Surrogate-model predictions

Formula, Symmetry, Case, Theory, Result
alpha-alumina, -, (Cu_i + O_i) complex, estimated hybrid DFT (HSE06), binding energy Eb (energy released on pairing) for Cu_i^{+} + O_i^{-} ⇌ (Cu_i–O_i)^{0} 1.54 eV
zinc-blende indium phosphide, -, (Ba_In + Te_P) complex, surrogate hybrid DFT (HSE06), binding energy Eb (energy released on pairing) for neutral pair from neutral constituents 1.47 eV
ferroelectric orthorhombic hafnium oxide, -, (Ti_Hf + Cu_i) complex, ML-predicted hybrid DFT (HSE06), binding energy Eb (energy released on pairing) for Ti_Hf^{-} + Cu_i^{0} ⇌ (Ti_Hf–Cu_i)^{-} 0.96 eV
C, Fd-3m, B on C's site next to interstitial Ni, surrogate hybrid DFT (HSE06), binding energy Eb (energy released on pairing) for B_C^{-} + Ni_i^{+} + h⁺ ⇌ (B_C–Ni_i)^{+} 1.82 eV
ZB gallium arsenide, -, (F_As + Hf_Ga) complex, ML-predicted hybrid DFT (HSE06), binding energy Eb (energy released on pairing) for EF at midgap 0.66 eV
zinc-blende gallium antimonide, "F-43m, cubic", (Ga_Sb + F_i) complex, ML-predicted hybrid DFT (HSE06), binding energy Eb (energy released on pairing) for EF at the VBM 0.84 eV
bixbyite In2O3, Ia-3, C on In's site next to Ge on In's site, ML-predicted hybrid DFT (HSE06), binding energy Eb (energy released on pairing) for EF at midgap 0.35 eV
beta-Ga2O3, C2/m, interstitial H next to interstitial Li, ML-predicted hybrid DFT (HSE06), binding energy Eb (energy released on pairing) for neutral pair from neutral constituents 0.03 eV
wurtzite GaN, P63mc, Li on Ga's site next to Sn on Ga's site, estimated hybrid DFT (HSE06), binding energy Eb (energy released on pairing) for Li_Ga^{0} + Sn_Ga^{+} ⇌ (Li_Ga–Sn_Ga)^{+} 0.26 eV
molybdenite (molybdenum disulfide), "P6_3/mmc, hexagonal", (Li_Mo + Ti_Mo) complex, ML-estimated hybrid DFT (HSE06), binding energy Eb (energy released on pairing) for Li_Mo^{0} + Ti_Mo^{0} ⇌ (Li_Mo–Ti_Mo)^{0} 0.76 eV
diamond-cubic germanium, "Fd-3m, cubic", (H_i + Na_i) complex, surrogate hybrid DFT (HSE06), binding energy Eb (energy released on pairing) for H_i^{-} + Na_i^{+} ⇌ (H_i–Na_i)^{0} 0.84 eV
w-aluminum nitride, -, (C_Al + Mn_Al) complex, ML-hybrid DFT (HSE06), binding energy Eb (energy released on pairing) for C_Al^{-} + Mn_Al^{-} ⇌ (C_Al–Mn_Al)^{2-} 0.29 eV
HZO (HfZrO4), "Pc, monoclinic", "(Cu_Hf + La_Hf) complex, modeled as an ordered alloy", estimated hybrid DFT (HSE06), binding energy Eb (energy released on pairing) for Cu_Hf^{+} + La_Hf^{+} ⇌ (Cu_Hf–La_Hf)^{2+} 1.08 eV
4H-SiC, P63mc, Ag on Si's site next to Cr on Si's site, surrogate hybrid DFT (HSE06), binding energy Eb (energy released on pairing) for neutral pair from neutral constituents 0.61 eV
CuAu-I ordered InGaAs2, P-4m2, "Sc on Ga's site next to interstitial N, an ordered alloy", surrogate hybrid DFT (HSE06), binding energy Eb (energy released on pairing) for neutral pair from neutral constituents 0.38 eV
α-quartz silica, -, (C_O + v_Si) complex, ML-predicted hybrid DFT (HSE06), binding energy Eb (energy released on pairing) for C_O^{2+} + v_Si^{0} ⇌ (C_O–v_Si)^{2+} 10.2 eV
cubic yttrium oxide, "Ia-3, cubic", (Ga_O + N_O) complex, estimated hybrid DFT (HSE06), binding energy Eb (energy released on pairing) for Ga_O^{0} + N_O^{-} ⇌ (Ga_O–N_O)^{-} 0.79 eV
rock-salt magnesium oxide, -, (Cl_O + F_O) complex, surrogate hybrid DFT (HSE06), binding energy Eb (energy released on pairing) for EF at the CBM 0.47 eV
monoclinic zirconia, -, (Se_O + Y_Zr) complex, estimated hybrid DFT (HSE06), binding energy Eb (energy released on pairing) for neutral pair from neutral constituents 1.4 eV
cubic BAs, F-43m, "interstitial C next to interstitial vanadium (V, which isn't a vacancy)", ML-estimated hybrid DFT (HSE06), binding energy Eb (energy released on pairing) for neutral pair from neutral constituents 1.24 eV
rutile germanium dioxide, -, (Cd_Ge + N_O) complex, ML-hybrid DFT (HSE06), binding energy Eb (energy released on pairing) for EF at midgap -0.01 eV
anatase (titanium dioxide), -, (Mo_Ti + N_O) complex, ML-predicted hybrid DFT (HSE06), binding energy Eb (energy released on pairing) for neutral pair from neutral constituents 1.99 eV
sphalerite (zinc sulfide), -, (Ba_Zn + Cl_S) complex, ML-predicted hybrid DFT (HSE06), binding energy Eb (energy released on pairing) for neutral pair from neutral constituents 0.28 eV
IGZO (InGaZnO4), "P2/m, monoclinic", "(Re_In + Sn_In) complex, modeled as an ordered alloy", estimated hybrid DFT (HSE06), binding energy Eb (energy released on pairing) for Re_In^{0} + Sn_In^{+} ⇌ (Re_In–Sn_In)^{+} -0.05 eV